Q: What does ML-r2SCAN meta-GGA give for Sc and Bi on each other's sites in Bi2Sc4N3 in P-3m1 (charge: 0)?
A: The ΔE for site exchange of a nearby atom pair is 4.3 eV.

Q: What does ML-r2SCAN meta-GGA give for O and Ni on each other's sites in Ni3O in Pm-3m (charge: 0)?
A: The ΔE for site exchange of a nearby atom pair is 4.2 eV.

Task: estimate the ML-r²SCAN+rVV10 result for Hg and Se on each other's sites in HgSe in P3221 (charge: 0).
Answer: ΔE for site exchange of a nearby atom pair 2.2 eV

Q: What does ML-r2SCAN meta-GGA give for Fe and In on each other's sites in Ba5Fe5In in P-6m2 (charge: 0)?
A: The ΔE for site exchange of a nearby atom pair is 1.4 eV.

Q: What does ML-r2SCAN meta-GGA give for Zr/O site exchange in BiZrO3F in P-1 (charge: 0)?
A: The ΔE for site exchange of a nearby atom pair is 9.0 eV.

Task: estimate the ML-r2SCAN meta-GGA result for Co/Si site exchange in Sc2Co2Si3 in Cmcm (charge: 0).
Answer: ΔE for site exchange of a nearby atom pair 1.8 eV

Q: What does ML-r2SCAN meta-GGA give for Ge/Pt site exchange in SrPtGe in P2_13 (charge: 0)?
A: The ΔE for site exchange of a nearby atom pair is 2.0 eV.

Task: estimate the ML-r²SCAN+rVV10 result for O/S site exchange in Te3SO8 in P-1 (charge: 0).
Answer: ΔE for site exchange of a nearby atom pair 8.0 eV